Calculated results with some random noise added

Compound; Space group; System; Theory; Remark; Result
monoclinic ZrO2; -; defect pair of zirconium-site hafnium and zirconium-site niobium; approximate HSE06; -; (0/-) CTL above the VBM 4.68 eV
cubic Sc2O3; Ia-3; Mg on Sc's site next to a vacancy of Sc; approximate HSE06; -; (0/-) CTL above the VBM 1.88 eV
C; Fd-3m; defect pair of substitutional arsenic and substitutional magnesium; approximate HSE06; -; (+/0) CTL above the VBM 2.5 eV
A-type La2O3; -; defect pair of lanthanum-site silicon and an oxygen-site vacancy; approximate HSE06; -; (2+/+) CTL above the VBM 4.1 eV
α-quartz SiO2; -; defect pair of silicon-site boron and silicon-site gallium; approximate HSE06; -; (-/2-) CTL above the VBM 3.45 eV
ordered Hf0.5Zr0.5O2; Pc; defect pair of hafnium-site gallium and hafnium-site silicon, an ordered alloy; approximate HSE06; "the host may rearrange around Ga_Hf–Si_Hf(+1); the host may rearrange around Ga_Hf–Si_Hf(+2)"; (2+/+) CTL above the VBM 0.5 eV
monoclinic Ga2O3; -; defect pair of gallium-site tin and gallium-site zinc; approximate HSE06; -; (+/0) CTL above the VBM 0.94 eV
baddeleyite-type HfO2; -; defect pair of hafnium-site yttrium and hafnium-site zirconium; approximate HSE06; -; (+/0) CTL above the VBM 0.37 eV